{"compound": "BTe2H3O12", "space_group": "Ibam", "method": "ML-r2SCAN + SOC", "linear spin-splitting coefficient of the conduction band [eV Å]": 0.0000}
{"compound": "V2TeO6", "space_group": "P42/mnm", "method": "ML-r2SCAN + SOC", "linear spin-splitting coefficient of the conduction band [eV Å]": 0.0000}